amorphous SiLaOxNy (Si:La = 56:44, O:N = 91:9) | ML-HSE06 hybrid DFT (remark: a learned potential made the glass) | predicted band gap (tail states included): 5.0 eV